Estimated by a model fitted to DFT

δ-Ni2Si(001) deposited on tetragonal indium bismuthide (001)
functional: ML-r2SCAN+rVV10
ideal work of separation (W_sep): 1.35 J/m²

B2 HoMg(110) deposited on orthorhombic zinc silicon nitride (010)
functional: ML-r2SCAN+rVV10
remark: this method failed a lab check: work of separation
ideal work of separation (W_sep): 2.67 J/m²